# A fitted model's guesses for materials that may not exist (not simulated directly)

Crystal, Space group, Case, Theory, Result
InTlCs2F6, Fm-3m, -, ML-r²SCAN, energy separation between the two highest valence bands 1.844 eV
Zn3TeSe2, P3m1, -, ML-DD-r2SCANH with spin-orbit coupling, DD-r²SCANH Eg(min. direct) − Eg(fundamental) 0.000 eV
MoP2(111) (Cmc21) covered by Pt2Si(101) (I4/mmm), -, -, ML-r2SCAN+rVV10, interfacial contact potential 0.28 eV
Be3Li2NaP3S12, R3m, -, ML-r2SCAN+rVV10, energy offset of the second conduction band from the first 0.13 eV
Y2Rh3PtAl4, P-4m2, -, ML-r²SCAN, energy width ΔE of the hyperbolic window 0.000 eV
SnNiY, Pnma, -, ML-r²SCAN, cohesive energy with SOC 4.61 eV atom⁻¹
Tl2MoCl6, Fm-3m, -, ML-r2SCAN+U+rVV10 shifted to the HSE06 gap, n(589 nm) 2.20
Ti3IrO, Cmcm, -, ML-r²SCAN, interband imaginary permittivity ε″ at 5 eV 10.0
Pd2CuAgAu4, P4/mmm, -, ML-r²SCAN, elastic constant C66 36.3 GPa
Nb4Zr6CaS16, P63/mmc, -, ML-r²SCAN, ρ0λ along the best axis 42.5 ×10⁻¹⁶ Ω m²
MnOCl, Pnma, at 300 K, ML-r²SCAN, phonon frequency below which 90% of the heat is carried 298 cm-1
Pb32H28Co3Cl6O10, P-1, -, ML-r2SCAN+rVV10, spacing of the two lowest conduction bands in the spin channel of the CBM 0.19 eV
SnFeCdNbO6, P-62c, -, ML-r2SCAN+U, predicted minimum direct band gap 1.15 eV
Bi9CrO18B2, P1, -, ML-r2SCAN+U and HSE06, n 2.20
Ga2Mg3Ca, C2/m, -, ML-r²SCAN, interband imaginary permittivity ε″ at 1 eV 33.9
Ni2La3As2N3, I4/mmm, -, ML-r²SCAN, longitudinal sound velocity 5.63 km s⁻¹